Estimates from a network trained on simulations (not calculations):

* β-gallia-type Ga2O3(010) with a Fe(110) overlayer: ML-r2SCAN+rVV10 with HSE06 band edges Schottky barrier to the conduction band 0.83 eV
* Ta(110) on BaO-ended BaTiO3(001) (cubic perovskite structure): ML-r2SCAN+rVV10 with HSE06 band edges Schottky barrier to the conduction band -0.15 eV
* Au(001) on SrO(110) (rock salt structure): ML-r2SCAN+rVV10 with HSE06 band edges Schottky barrier to the conduction band 2.43 eV
* InTaO4(010) with a Hf(0001) overlayer: ML-r2SCAN+rVV10 with HSE06 band edges Schottky barrier to the conduction band 1.10 eV
* B2O3(01−11) with a TiN(001) overlayer: ML-r2SCAN+rVV10 with HSE06 band edges Schottky barrier to the conduction band 1.88 eV
* ZnO(10−10) with an Y(0001) overlayer: ML-r2SCAN+rVV10 with HSE06 band edges Schottky barrier to the conduction band -0.31 eV
* InTaO4(−111) with a Cu3Au(111) overlayer: ML-r2SCAN+rVV10 with HSE06 band edges Schottky barrier to the conduction band 2.16 eV
* Sr-terminated SrSnO3(010) with a Pb(001) overlayer: ML-r2SCAN+rVV10 with HSE06 band edges Schottky barrier to the conduction band 0.60 eV